Estimated by a model fitted to DFT

Formula	Theory	Remark	Work per unit area to separate the interface into two free surfaces [J m-2]
L12 NbRh₃(100) grown on L21 Co₂FeSi(110)	estimated r2SCAN+rVV10	-	4.9
tetragonal Mo₃B₂(100) grown on fcc Cu(111)	estimated r2SCAN+rVV10	-	4
orthorhombic YF₃(010) grown on orthorhombic perovskite LaCrO₃(001)	estimated r2SCAN+rVV10	-	1.3
orthorhombic Ba₂In₂O₅(100) grown on tetragonal Ba₃In₂O₆(001)	estimated r2SCAN+rVV10	-	1.3
α-Al(110) grown on cubic SrF₂(111)	estimated r2SCAN+rVV10	this method failed a lab check: work of separation	0.4
hexagonal TiB₂(101̄2) grown on tetragonal Cr₅B₃(112)	estimated r2SCAN+rVV10	-	5
tetragonal Zr₂Ni(101) grown on cubic PbS(100)	estimated r2SCAN+rVV10	this method failed a lab check: work of separation	2.5
orthorhombic Sr₂Si(001) grown on rhombohedral Ga₂O₃(011̄2)	estimated r2SCAN+rVV10	-	1.5